# Predictions of a model fitted to DFT (not calculations)

We ran ML-DFT (r2SCAN) on Ti4CuSnC2 in P-6m2 and found that its Im ε_inter at ħω = 1.25 eV is 26.6.
When NaGeB₂Ir₈ in P31m is calculated with ML-DFT (r2SCAN), the atomic volume is 14.2 Å3/atom.